Predictions of a model fitted to DFT for possibly hypothetical materials

Task: estimate the ML-r2SCAN result for trigonal Pb₂Bi₂Po₂S₃ (space group P-3m1, no. 164).
Answer: bulk modulus 31.8 GPa

Q: What does ML-r2SCAN give for rhombohedral K₂V₃Ag₂Sb₃Au₆ (space group R-3m, no. 166)?
A: The bulk modulus is 54 GPa.

Q: What does ML-r2SCAN give for tetragonal Er₂Mn₂Al₃Cu₁₇ (space group P4/mmm, no. 123)?
A: The bulk modulus is 125 GPa.

Task: estimate the ML-r2SCAN result for cubic BaRh₂Se₄ (space group Fd-3m, no. 227).
Answer: bulk modulus 74 GPa

Task: estimate the ML-r2SCAN result for hexagonal ThPdGa (space group P-62m, no. 189).
Answer: bulk modulus 115 GPa

Task: estimate the ML-r2SCAN+rVV10 result for tetragonal MgSi₅Ta₂ (space group P-4m2, no. 115).
Answer: bulk modulus 151 GPa

Q: What does ML-r2SCAN give for monoclinic Na₆Zr₁₀CO₁₇ (space group Pc, no. 7)?
A: The bulk modulus is 144 GPa.

Task: estimate the ML-r2SCAN result for orthorhombic Sr₂Zn₂Si₃ (space group Cmcm, no. 63).
Answer: bulk modulus 62 GPa

Task: estimate the ML-r2SCAN result for orthorhombic Sr₂Pd₂Si (space group Fdd2, no. 43).
Answer: bulk modulus 60 GPa

Q: What does ML-r2SCAN give for orthorhombic CaWB₄ (space group Cmmm, no. 65)?
A: The bulk modulus is 203 GPa.

Q: What does ML-r2SCAN give for triclinic Ga₂BH₃O₆ (space group P1, no. 1)?
A: The bulk modulus is 80 GPa.

Task: estimate the ML-r2SCAN result for tetragonal WSn₃ (space group I4/mmm, no. 139).
Answer: bulk modulus 103 GPa

Q: What does ML-PBEsol give for trigonal Ti₁₆InGa₇Co₈ (space group P-3m1, no. 164)?
A: The bulk modulus is 151 GPa.

Task: estimate the ML-r2SCAN+D4 result for trigonal Ti₃C₂Cl (space group P-3m1, no. 164).
Answer: bulk modulus 119 GPa

Task: estimate the ML-r2SCAN+rVV10 result for monoclinic Y₄PtTe₂S (space group P2/m, no. 10).
Answer: bulk modulus 73 GPa

Q: What does ML-r2SCAN+U give for rhombohedral K₄Ce₃VO₈ (space group R-3m, no. 166)?
A: The bulk modulus is 81 GPa.

Task: estimate the ML-r2SCAN result for monoclinic Zr₂Ta₂Pd₈Au₅ (space group C2/m, no. 12).
Answer: bulk modulus 189 GPa

Task: estimate the ML-r2SCAN result for orthorhombic LaPtGa₂ (space group Cmcm, no. 63).
Answer: bulk modulus 95 GPa

Q: What does ML-r2SCAN give for monoclinic K₂Sr₅Nb₈O₂₆ (space group C2/m, no. 12)?
A: The bulk modulus is 78 GPa.

Task: estimate the ML-r2SCAN result for orthorhombic Zr₄Ti₂PPb₂C₂ (space group Cmc2₁, no. 36).
Answer: bulk modulus 127 GPa

Q: What does ML-r2SCAN give for orthorhombic LaAuOTe (space group Cmme, no. 67)?
A: The bulk modulus is 70 GPa.

Q: What does ML-r2SCAN give for tetragonal NiCoAl₂ (space group P4/mmm, no. 123)?
A: The bulk modulus is 177 GPa.

Task: estimate the ML-r2SCAN result for cubic Ba₂LaZnSnPd₂ (space group P23, no. 195).
Answer: bulk modulus 43.1 GPa

Task: estimate the ML-r2SCAN result for monoclinic La₃B₂N₃ (space group P2/m, no. 10).
Answer: bulk modulus 123 GPa